Estimates, from a fitted model

Columns: ML-estimated C13 [GPa]; ML-estimated melting point [K]
AsNbO<sub>4</sub>, 32.8 1100
V<sub>0.03</sub>Ti<sub>0.97</sub>O<sub>2</sub>, 148 2000
Pr<sub>0.03</sub>Gd<sub>0.97</sub>Bi<sub>2</sub>IO<sub>4</sub>, 36.0 1500
AsEuGeO<sub>8</sub>Ti, 79 1500